Calculated results with some random noise added

crystal	symmetry	case	functional	remark	result
monoclinic ZrO2	P21/c	Al on Zr's site	approximate HSE06	-	transition level above valence band (0/-1) 0.98 eV
zinc-blende GaAs	-	vacant Ga site beside C at an As site	approximate HSE06	C_As–v_Ga can rearrange into a lower defect; v_Ga can rearrange into a lower defect	Fermi-level-dependent binding energy at mid-gap -0.38 eV
CdTe	F-43m	Ru_i [+2], zinc-blende, unpaired electrons: 4	approximate r2SCAN	The search reached its limit of time before it had tried every likely hop, so a lower path is likelier than usual	migration barrier (in all three dimensions) 0.24 eV
wurtzite GaN	-	B_Ga-Mn_Ga complex	approximate HSE06	-	neutral binding energy 0.51 eV
TiO2	P42/mnm	Ar interstitial [0], rutile	approximate r2SCAN	In r2SCAN a form with the displaced host atom further from the guest, or the host further rearranged, lies up to 0.3 eV below the lowest compact form	migration enthalpy (along [0 0 1]) 0.46 eV
InGaZnO4	P2/m	F on O's site next to interstitial H, an ordered alloy	approximate HSE06	-	binding energy (positive if they attract) (Fermi level at mid-gap) -0.36 eV
HfZrO4	Pc	H_i defect and one W atom in place of a host Hf atom side by side, an ordered alloy	approximate HSE06	-	0/-1 transition level relative to the CBM (downward) 1.6 eV
diamond	-	one As atom in place of a host C atom next to Mg at a site normally held by C	approximate HSE06	-	0/-1 level, VBM-referenced 3.39 eV
sapphire (Al2O3)	-	single N atom replacing O with a vacancy left by a missing O atom as its nearest neighbour	approximate HSE06	-	binding energy (positive if they attract) (Fermi level at the conduction band's bottom) 0.02 eV
GeO2	P42/mnm	tungsten migration by the vacancy mechanism, rutile, on Ge's site, paired with a vacancy of Ge, charge -2	approximate r2SCAN	-	rate-limiting migration barrier (along [0 0 1]) 4.58 eV
α-quartz SiO2	-	N substituting for O beside B replacing a Si atom	approximate HSE06	B_Si–N_O(+2) has rearranged away from the named sites; the host may rearrange around B_Si–N_O(+2)	energy released by the reaction B_Si(+1) + N_O(+1) → B_Si–N_O(+2) 2.53 eV
Si	-	interstitially diffusing S with charge 0, diamond-cubic	approximate r2SCAN	-	rate-limiting migration barrier (in all three dimensions) 2.16 eV
orthorhombic YF3	-	interstitial Pd atom [0]	approximate r2SCAN	-	migration barrier (along [0 1 0]) 0.65 eV
MgO	Fm-3m	vacant O site paired with the N_O substitutional defect at nearest-neighbour distance	approximate HSE06	N_O–v_O(+5) may not be converged; N_O(+4) may not be converged	binding energy when E_F lies at the valence band's top -1.28 eV
monoclinic HfO2	-	nearest-neighbor pair of interstitial lithium and a Zr_Hf substitution	approximate HSE06	-	binding energy of the +1 complex -0.28 eV
cubic BN	-	single Mg atom replacing B immediately neighbouring a vacancy on the B sublattice	approximate HSE06	Mg_B–v_B can rearrange into a lower defect	pair binding energy at total charge -1 0.23 eV
beta-Si3N4	-	nearest-neighbour configuration of the C_N substitutional defect and one O atom in an interstitial position	approximate HSE06	-	binding energy for E_F pinned at the valence band's top 2.85 eV
CuAu-I ordered InGaAs2	P-4m2	C atom occupying an As site paired with a Zn atom occupying a Ga site, an ordered alloy	approximate HSE06	-	binding energy for E_F pinned at the valence band's top -0.03 eV
zinc-blende AlAs	-	empty Al lattice site and O on the As sublattice side by side	approximate HSE06	v_Al can rearrange into a lower defect	binding energy in the neutral charge state 2.45 eV
ZnO	P63mc	migration of interstitial boron, wurtzite, charge +3	approximate HSE06	-	migration enthalpy (within the (0 0 1) plane) 0.91 eV
GaP	F-43m	Hf(Ga) diffusing via V(Ga) carrying total charge -2, zinc-blende	approximate r2SCAN	-	migration barrier (in all three dimensions) 2.56 eV
cubic Sc2O3	Ia-3	Mg on Sc's site next to N on O's site	approximate HSE06	-	ε(+2/+1) − E_V 2 eV
bulk 2H-WS2	-	single W vacancy adjacent to a vacancy left by a missing W atom	approximate HSE06	v_W–v_W(-2) may not be converged	association energy for v_W(-1) + v_W(-1) → v_W–v_W(-2) 1.72 eV
In2O3	Ia-3	As interstitial carrying total charge +5, bixbyite	approximate r2SCAN	r2SCAN's barrier changed by -0.31 eV from the smaller supercell to the larger, so it may not be converged in the cell's size; In r2SCAN a form with the displaced host atom further from the guest, or the host further rearranged, lies up to 0.2 eV below the lowest compact form	activation energy for migration (in all three dimensions) 1.38 eV